All values below are estimates from a machine-learned model of what the named method would give, not calculations or measurements. Some random noise has been added.

Property: binding energy Eb (isolated defects minus complex) for neutral defects; system: the chlorine-ruthenium pair (Cl_{N}–Ru_{Al}) in wurtzite aluminum nitride (P63mc, no. 186); estimated DFT-HSE06 value: 1.1 eV.
Estimated binding energy (energy released on pairing) for neutral pair from neutral constituents for S on P's site next to interstitial O in zinc-blende InP (F-43m) (estimated DFT-HSE06): about 1.2 eV.
The value we adopt for the estimated DFT-HSE06 binding energy (positive if they attract) (between neutral defects) of the Mnᵢ–Oᵢ center in rutile germanium oxide (#136) is 2.6 eV.
[estimated DFT-HSE06] The binding energy Eb for neutral pair from neutral constituents (positive if bound) for a sulfur–fluorine defect pair (S(O)–F(i)) in rutile TiO2 (P4_2/mnm) is about 1.79 eV.
Going by estimated DFT-HSE06, the binding energy (positive if they attract) (between neutral defects) for a Si–P defect pair (SiTi–PTi) in anatase titania (I4$_{1}$/amd, no. 141) should be 0.48 eV.
The estimated DFT-HSE06 value of the E_bind (positive means attraction) for neutral pair from neutral constituents for the (C(O)–B(Ge)) defect complex in tetragonal GeO2 is 3.0 eV.
At the estimated DFT-HSE06 level, the E<sub>bind</sub> for neutral defects (isolated defects minus complex) for a C substitutional on O neighboring interstitial Au (C<sub>O</sub>–Au<sub>i</sub>) in zircon-type ZrSiO<sub>4</sub> is about 2.0 eV.
With exchange and correlation described by estimated DFT-HSE06, the binding energy (positive if they attract) (between neutral defects) for a defect pair of a Bi dopant on a Ti site and vanadium in an interstitial position in anatase titanium dioxide (I41/amd) is 1.7 eV.
In the estimated DFT-HSE06 description of a vacancy of Mo next to Ta on Mo's site in 2H-MoS2 (P63/mmc), the association energy (positive = bound) for neutral pair from neutral constituents is 0.25 eV.
In estimated DFT-HSE06, the complex binding energy (isolated defects minus complex) for neutral pair from neutral constituents associated with a vacancy of Zn next to Zr on Zn's site in zinc-blende ZnSe (F-43m) is 3.35 eV.
Evaluating the Eb (positive means attraction) for neutral pair from neutral constituents for a Hf–Al defect pair (Hf_{i}–Al_{i}) in molybdenite (MoS2) (P6_3/mmc, No. 194) with estimated DFT-HSE06 gives about 0.13 eV.
Entry for a complex of Co in an interstitial position and a S-on-O substitution in bromellite (BeO): estimated DFT-HSE06 pairing energy for neutral pair from neutral constituents (positive means attraction) = 0.62 eV.
When arsenic at the oxygen position neighboring rhenium at the hafnium position in monoclinic hafnium(IV) oxide is treated with estimated DFT-HSE06, the binding energy (positive if they attract) (between neutral defects) is about 2.1 eV.
Using estimated DFT-HSE06, we find that the E_b (neutral pair from neutral constituents, energy cost of separating the pair) for Ca_Hf-W_Hf in monoclinic HfZrO4 (Pc, No. 7, an ordered alloy) is 2.18 eV.
Note on interstitial Co next to interstitial Hf in wurtzite BeO (P63mc): binding energy (positive if they attract) (between neutral defects) with estimated DFT-HSE06 is about 1.13 eV.
With the estimated DFT-HSE06 functional, the binding energy (drop in energy from two distant neutral defects to one neutral pair) for the Ni adatom adjacent to one Al atom in place of a host Mo atom in single-layer MoS2 works out to 2.25 eV.
When a defect pair of a Ca vacancy and a Mg atom occupying a Ca lattice site in cubic CaF2 (Fm-3m) is treated with estimated DFT-HSE06, the complex binding energy for neutral defects (energy released on pairing) is 0.64 eV.
